# Machine-learning estimates for real and hypothetical materials (not calculations)

Calculations on the Al0.25In0.75P/Ga0.625In0.375As heterojunction (substrate: GaAs(001)) with ML-HSE06+SOC (remark: this method failed a lab check) yield a conduction band step from the first layer to the second layer of -0.54 eV.
Calculations on the In0.1875Al0.125Ga0.6875As/indium arsenide heterojunction (substrate: GaSb(001)) with ML-HSE06+SOC (remark: this method failed a lab check) yield a conduction band step from the first layer to the second layer of -0.25 eV.
Calculations on the Cd0.375Mg0.625S0.0625Te0.9375/Al0.5In0.5Sb heterojunction (substrate: CdTe(001)) with ML-HSE06+SOC (remark: this method failed a lab check) yield a conduction band step from the first layer to the second layer of -0.30 eV.
Calculations on AlAs0.75Sb0.25/In0.5625Al0.4375As0.625P0.375 on In0.9375Al0.0625P(110) with ML-HSE06+SOC (remark: this method failed a lab check) yield a conduction band step from the first layer to the second layer of -0.25 eV.
With ML-HSE06+SOC, we obtain for In0.0625Al0.5Ga0.4375As/GaAs0.9375P0.0625 on GaSb(001) (remark: this method failed a lab check) a conduction band step from the first layer to the second layer of -0.42 eV.
With ML-HSE06+SOC, we obtain for the Ga0.875Al0.125P/Al0.8125In0.1875Sb heterojunction (substrate: GaAs(001)) (remark: this method failed a lab check) a conduction band step from the first layer to the second layer of -0.09 eV.
Calculations on the Mg0.0625Cd0.9375S/Hg0.3125Zn0.6875S0.5Se0.5 heterojunction (substrate: Cd0.125Mg0.875Se(001)) with ML-HSE06+SOC (remark: this method failed a lab check) yield a conduction band step from the first layer to the second layer of -0.15 eV.
With ML-HSE06+SOC, we obtain for the GaSb0.625As0.375/Zn0.25Mg0.75Se0.75Te0.25 heterojunction (substrate: GaAs0.6875Sb0.3125(001)) (remark: this method failed a lab check) a conduction band step from the first layer to the second layer of 0.26 eV.
Calculations on the Mg0.75Hg0.25Te/Mg0.75Cd0.25Te heterojunction (substrate: CdTe(001)) with ML-HSE06+SOC (remark: this method failed a lab check) yield a conduction band step from the first layer to the second layer of 0.47 eV.
With ML-HSE06+SOC, we obtain for the Ge0.90625Si0.09375/Ge0.375Si0.625 heterojunction (substrate: Si0.5Ge0.5(110)) (remark: this method failed a lab check) a conduction band step from the first layer to the second layer of -0.17 eV.
With ML-HSE06+SOC, we obtain for MgS0.1875Se0.8125/In0.1875Al0.8125As on GaSb(001) (remark: this method failed a lab check) a conduction band step from the first layer to the second layer of -0.28 eV.
With ML-HSE06+SOC, we obtain for the GaSb0.4375P0.5625/Ga0.375Al0.625As heterojunction (substrate: Ge(110)) (remark: this method failed a lab check) a conduction band step from the first layer to the second layer of 0.04 eV.